Estimates for ideal, clean interfaces

Formula & Functional & Remark & Work of separation (WoS) [J m⁻²] \\
\hline
Fm$\bar{3}$m RbBr(100)/Pna2$_{1}$ MgGeN$_{2}$(010) & ML-estimated r²SCAN+rVV10 & - & 0.3 \\
Pm-3n Nb3Ge(110) on P-4m2 AlInAs2(100) [zincblende (110)] & ML-estimated r²SCAN+rVV10 & this method failed a lab check: work of separation & 3.1 \\
Cmcm LaRh(111)/Cmcm YGe(001) & ML-estimated r²SCAN+rVV10 & - & 2 \\
I4$_{1}$md NbAs(101)/Pm$\bar{3}$m NdB$_{6}$(111) & ML-estimated r²SCAN+rVV10 & - & 1.7 \\